Surrogate-model predictions

crystal & symmetry & system & method & remark & result \\
\hline
polar orthorhombic HfO2 & - & Y substituting for Hf in the first coordination shell of a single Be atom replacing Hf & estimated HSE06 & shallow levels aren't counted & transition level above valence band (+1/0) 0.77 eV \\
wurtzite AlN & - & nearest-neighbour pair of one Ag atom in place of a host Al atom and Be at a site normally held by Al & ML-estimated HSE06 & - & neutral-state association energy 0.48 eV \\
fluorite CeO2 & - & Ba on Ce's site next to Ga on Ce's site & ML-HSE06 & - & binding energy of the neutral pair 1.26 eV \\
Hf0.5Zr0.5O2 in hafnia's polar orthorhombic form, with Hf and Zr in alternate (001) planes & - & Fe on Zr's site next to Te on O's site & surrogate HSE06 & shallow levels aren't counted & thermodynamic charge transition level (+7/+6) from the valence band 0.47 eV \\
alpha-GaN & - & Ag_Ga-Si_Ga pair & surrogate HSE06 & - & E_B (neutral) 3.03 eV \\
In0.5Ga0.5As, with In and Ga in alternate (001) planes (the real alloy is mostly random) & - & complex of Si on the Ga site and a Fe_i interstitial & surrogate HSE06 & - & binding energy (Fermi level at the valence band's top) -0.28 eV \\
MgO & Fm-3m & migration of interstitial As, rock-salt, charge +1 & ML-estimated HSE06 & - & energy barrier for diffusion (excluding formation) 1.1 eV \\
θ-Al2O3 & C2/m & gallium replacing an aluminum atom next to sodium in place of one aluminum atom & ML-HSE06 & - & binding energy of the neutral pair 0.01 eV \\